A fitted model's guesses for materials that may not exist (not calculations):

compound  theory  remark  unrelaxed work of separation [J/m²]
Zr3W on amorphous HfSiO4  ML-r²SCAN  a learned potential made the glass  2.74
a-Al<sub>2</sub>O<sub>3</sub> with a Pt<sub>3</sub>V overlayer  ML-r²SCAN  a learned potential made the glass  1.60
a-HfO<sub>2</sub> with an Y<sub>3</sub>Os overlayer  ML-r²SCAN  a learned potential made the glass  3.33
a-SiO<sub>2</sub> with a Ga<sub>3</sub>Lu overlayer  ML-r²SCAN  a learned potential made the glass  0.79
a-Al<sub>2</sub>O<sub>3</sub> with a Sr<sub>3</sub>Sb overlayer  ML-r²SCAN  a learned potential made the glass  2.39
a-SiO<sub>2</sub> with a crystalline PtTiC<sub>2</sub> overlayer  ML-r²SCAN  a learned potential made the glass  0.69
IrY on amorphous ZrO2  ML-r²SCAN  a learned potential made the glass  3.56
a-ZrO<sub>2</sub> with a CoSn overlayer  ML-r²SCAN  a learned potential made the glass  0.40
a-HfO<sub>2</sub> with an Au<sub>3</sub>Be overlayer  ML-r²SCAN  a learned potential made the glass  1.92
a-ZrO<sub>2</sub> with a largely disordered Ti<sub>3</sub>Cd overlayer, with 4.5 interfacial O atoms per nm²  ML-r²SCAN  a learned potential made the glass  3.97
a-ZrO<sub>2</sub> with a crystalline MnRe overlayer  ML-r²SCAN  a learned potential made the glass  2.83
a-SiO<sub>2</sub> with a Pb<sub>3</sub>Pd overlayer  ML-r²SCAN  a learned potential made the glass  0.04